Rough figures, taken from calculations and perturbed at random

diamond cubic Si [Fd-3m], gold on the silicon site paired with an extra, interstitial manganese atom | approximate HSE06 | binding energy associated with Au_Si(0) + Mn_i(+1) → Au_Si–Mn_i(+1) 1.59 eV
zinc-blende GaAs, zinc substituting for gallium beside a magnesium atom occupying a gallium site | approximate HSE06 | binding energy (positive if they attract) (Fermi level at mid-gap) -0.11 eV
low quartz (SiO2), Ge occupying one Si site with one F atom in place of a host O atom as its nearest neighbour | approximate HSE06 (remark: the host may rearrange around F_O(0)) | binding energy of the complex formed via F_O(0) + Ge_Si(0) → F_O–Ge_Si(0) 1.25 eV
wurtzite AlN [P63mc], Hf substituting for Al next to Ti replacing an Al atom | approximate HSE06 | binding energy associated with Hf_Al(+1) + Ti_Al(+1) → Hf_Al–Ti_Al(+2) -0.91 eV
hexagonal GaN, As_N-V_Ga pair | approximate HSE06 (remark: As_N–v_Ga can rearrange into a lower defect) | Fermi-level-dependent binding energy at the conduction band's bottom 2.13 eV
α-Al2O3, complex of Zr substituting for Al and Ti occupying one Al site at nearest-neighbour separation | approximate HSE06 | fixed-charge binding energy (q = +2) 0.24 eV
InGaZnO4 [P2/m], single O interstitial and Mg at a site normally held by Zn on neighbouring sites, an ordered alloy | approximate HSE06 | energy lowering upon pairing, Mg_Zn(0) + O_i(-2) → Mg_Zn–O_i(-2) 0.36 eV
4H-SiC, one Si atom in place of a host C atom adjacent to the Si-on-C substitution | approximate HSE06 | equilibrium binding energy at the valence band's top 1.32 eV
bulk 2H-MoS2, nearest-neighbor pair of an extra, interstitial hydrogen atom and fluorine in place of one sulfur atom | approximate HSE06 | binding energy for E_F pinned at the conduction band's bottom 1.08 eV
monoclinic HfO2 [P21/c], La occupying one Hf site and a vacancy left by a missing O atom side by side | approximate HSE06 | energy gain upon La_Hf(-1) + v_O(+1) → La_Hf–v_O(0) 0.44 eV
zinc-blende InP, P on In's site next to a vacancy of In | approximate HSE06 (remark: P_In–v_In can rearrange into a lower defect; v_In(0) can rearrange into a lower defect; the host may rearrange around v_In(0); v_In can rearrange into a lower defect) | neutral complex dissociation energy 2.49 eV
rutile SnO2, gallium at a tin site next to a Ta_Sn substitution | approximate HSE06 | charge-conserving binding energy for Ga_Sn(-1) + Ta_Sn(+1) → Ga_Sn–Ta_Sn(0) 0.4 eV